(103) CeAg2Al2 surface (P4/nmm)
functional: ML-DFT (r2SCAN)
workfunction: 3.84 eV

(103) BaSnSb2 surface (I-42d)
functional: ML-r²SCAN+rVV10
surface energy γ: 0.51 J/m²

CsF (100) on top of K3P (10-11)
functional: ML-r²SCAN+rVV10 with HSE06 band edges
hole barrier from the film into the substrate: -5.26 eV

Y6Th3Zn3Si3N12O5 (P-1)
functional: ML-DFT (r2SCAN)
ε(0): 23.1

WMoO3S (P3m1)
functional: ML-DFT (r2SCAN)
high-frequency dielectric constant ε_∞ (r2SCAN): 8.5

Cu3Mg (Pm-3m), (110) surface
functional: ML-RPBE
workfunction: 3.91 eV

Rb2CeScSe4 (P2/m)
functional: ML-r²SCAN+rVV10
conduction-band effective mass: 0.97 mₑ

MgCaGeS4 (Pnma)
functional: ML-r²SCAN+U
effective mass of holes: 1.50 mₑ